Estimates, from a fitted model

ML-estimated shear modulus [GPa]:
Fe0.7C0.3PdNi: 63
Rb2TcH6: 8.1
Al6Ga3TcPt5: 67
Co0.1216Ni2.9184Al0.88Ta0.08: 82
As1.99Mg3Te0.01: 25.7
Er3Co3Al: 34.1
H6MgC2: 13.3
CrCoPd: 78
In1.96Nd0.04O3: 63
TiZnNi2As2: 53
LuCoSb: 53
Hf6AlSiSe4: 61
Zr2.42Cu2Sn0.58: 47.3
CsSe: 6.5
NaBaF3: 30.8
BaNaGaTe3: 12.1